Estimates for ideal, clean interfaces

ML-r2SCAN+rVV10 run on Fddd TiSi2(111) on Ibam Ba2ZnAs2(010) (remark: this method failed a lab check: work of separation) finished: interface separation energy = 0.9 J m-2
ML-r2SCAN+rVV10 run on YZn (100) on top of LaOS (110) (remark: this method failed a lab check: work of separation) finished: interface separation energy = 3 J m-2